Surrogate-model predictions

crystal & method & remark & work of separation [J m-2] \\
\hline
Cmcm NiB(111) on Ia-3 La2O3(110) & surrogate r2SCAN+rVV10 & this method failed a lab check: work of separation & 0.88 \\
ZrTe$_{5}$ (010) [Cmcm] covered by PtIn$_{2}$ (111) [Fm$\bar{3}$m] & surrogate r2SCAN+rVV10 & - & 0.52 \\
Ta$_{2}$Se (001) [P4/nmm] covered by ThP (100) [Fm$\bar{3}$m] & surrogate r2SCAN+rVV10 & - & 0.69 \\
interface between Sc (0001) and Al-terminated Ti$_{2}$AlC (0001) & surrogate r2SCAN+rVV10 & this method has passed no lab check, and failed one on pairs that react & 2.97 \\
Pn-3m SiC2N4(110) on Fm-3m ThO2(110) & surrogate r2SCAN+rVV10 & - & 0.66 \\
MgBe$_{2}$N$_{2}$ (10$\bar{1}$1) [P$\bar{3}$m1] covered by MoN (10$\bar{1}$0) [P6$_{3}$mc] & surrogate r2SCAN+rVV10 & this method failed a lab check: work of separation & 1.39 \\
I-42m Cu2ZnSiTe4(001) on R-3 Ba2BiSbO6(01-12) & surrogate r2SCAN+rVV10 & - & 0.85 \\
P42/mnm TaO2(100) on P63/mmc Ti3Al(0001) & surrogate r2SCAN+rVV10 & - & 3.33 \\